# Values estimated by a neural network for possibly hypothetical materials (not simulated directly)

Crystal, Space group, Theory, Estimated band gap [eV]
LiMgPS4, I-4, ML-DFT-HSE06, 3.94
C₆H₈Br₂F₄N₄Ge, No. 15, ML-DFT-HSE06, 4.24
GaAsO₃, No. 194, ML-GW (G₀W₀@r2SCAN), 4.76
Cs4Tc6Se13, C2/c, ML-HSE06+D3, 1.51
Ti₃Ir₂Ge₃, No. 189, ML-DFT-HSE06, 0.00
NaSr2Al(CN2)4, C2/c, ML-DFT-HSE06, 4.97
Li12Co3As2N4, P42mc, ML-DFT-HSE06, 0.55
GeTa₄O₁₂, No. 36, ML-DFT-HSE06, 4.40
K₂LiScI₆, No. 14, ML-DFT-HSE06, 3.44
CuGaTiSe3, Fmm2, ML-DFT-HSE06, 0.64
NbTeCl, No. 186, ML-HSE06+D3, 1.19
Zn₂ScPaO₆, No. 14, ML-G0W0 with spin-orbit coupling, 5.41
Cu3RhF9, Cc, ML-DFT-HSE06, 3.27
Ba₄SrO₆, No. 166, ML-DFT-HSE06, 3.27
ordered Mg₂Si₀.₅Ge₀.₅, No. 123, ML-DFT-HSE06, 0.44
C₁₆H₆F₁₀P₂, No. 7, ML-DFT-HSE06, 4.21